compound & method & interfacial energy γ [J m⁻²] \\
\hline
vanadium aluminum carbide/InGaP$_{2}$(110) interface & ML-r2SCAN & 0.54 \\
hafnium nitride/H-terminated diamond(110) interface & ML-r2SCAN & 0.43 \\
CaAg/silicon(001) interface, with O segregated at the interface & ML-r2SCAN & -0.96 \\
PdBi$_{2}$/zinc selenide (001) interface & ML-r2SCAN & 0.61 \\
beryllium/InAlP$_{2}$(110) interface & ML-r2SCAN & 1.62 \\
HfC on 3C-SiC(110) & ML-r2SCAN & 2.90 \\
palladium silicide/c-BN(110) interface & ML-r2SCAN & 4.04 \\
Re on CdS(000-1) & ML-r2SCAN & 1.01 \\
niobium trialuminide/zinc oxide (0001) interface & ML-r2SCAN & -3.28 \\
ScSn$_{2}$/AlGaN$_{2}$(0001) interface & ML-r2SCAN & 0.33 \\
V$_{3}$Ir/InGaP$_{2}$(110) interface & ML-r2SCAN & 0.97 \\
Ni$_{2}$In/germanium(111) interface & ML-r2SCAN & -0.08 \\
niobium disilicide/cadmium telluride (001) interface & ML-r2SCAN & 1.51 \\
palladium ditelluride/SiGe(110) interface & ML-r2SCAN & 0.52 \\
lithium/aluminum nitride (0001) interface & ML-r2SCAN & 1.26 \\
W2B on BAs(110) & ML-r2SCAN & 2.26 \\
Ti$_{3}$Rh$_{5}$/aluminum arsenide (001) interface & ML-r2SCAN & 0.86 \\
Gd$_{3}$Si$_{5}$/InGaP$_{2}$(110) interface & ML-r2SCAN & -0.22 \\
Fe3Si on O-terminated diamond(001) & ML-r2SCAN & -0.89 \\
niobium nitride/cadmium sulfide (10$\bar{1}$0) interface & ML-r2SCAN & 0.09 \\
Pd$_{3}$Sn/germanium(111) interface & ML-r2SCAN & 0.18 \\
tantalum carbide/indium arsenide (110) interface & ML-r2SCAN & 1.31 \\
ZrGa2 on InAlAs2(001) & ML-r2SCAN & 0.54 \\
Rh$_{2}$Sn/InGaAs$_{2}$(110) interface & ML-r2SCAN & 0.46 \\